Estimates from a network trained on simulations for materials that may not exist:

Tl2Na4Co2O5 (No. 136) was studied in ML-r²SCAN+U, where its electron band mass equals 1.0 m₀.

Rb2Ag(CO3)2 (No. 12) was studied in ML-r2SCAN meta-GGA, where its electron band mass equals 0.8 m₀.

Within ML-r²SCAN+rVV10, without spin-orbit coupling, Al2Ge2S7 (Imm2) is found to have an electron band mass of 0.5 m₀.

FrMgZn2RhF10 (P1) was studied in ML-r2SCAN meta-GGA, where its electron band mass equals 6 m₀.

ZrTeS2 (P21/m) was studied in ML-r²SCAN+rVV10, where its electron band mass equals 0.4 m₀.

Within ML-r2SCAN meta-GGA, ordered Ba0.5Ca0.5CrO4 (No. 119) is found to have an electron band mass of 1.6 m₀.

Within ML-r2SCAN meta-GGA, NaBa3NbO6 (No. 167) is found to have an electron band mass of 1.4 m₀.

La2AgF8 (No. 12) was studied in ML-r2SCAN meta-GGA, where its electron band mass equals 12 m₀.

Within ML-r²SCAN+U, NiNpSn2O8 (Cmmm) is found to have an electron band mass of 5 m₀.

Zn3SeO4F4 (No. 10) was studied in ML-r²SCAN+rVV10, where its electron band mass equals 0.4 m₀.

Within ML-HSE06 + spin-orbit coupling, Hg32Te3Se8S21 (R-3m) is found to have an electron band mass of 0.13 m₀.

Within ML-r²SCAN+rVV10, Li6TeSCl14 (No. 1) is found to have an electron band mass of 4 m₀.

Rb2Ba2TeBr3Cl5 (No. 38) was studied in ML-r²SCAN+rVV10, where its electron band mass equals 1.7 m₀.

Within ML-r2SCAN meta-GGA, MgP2 (No. 15) is found to have an electron band mass of 0.4 m₀.

Within ML-r²SCAN+rVV10, CdC6O4N2H2 (No. 14) is found to have an electron band mass of 8 m₀.

Cu(AsF6)(BF4) (No. 62) was studied in ML-r2SCAN meta-GGA, where its electron band mass equals 22 m₀.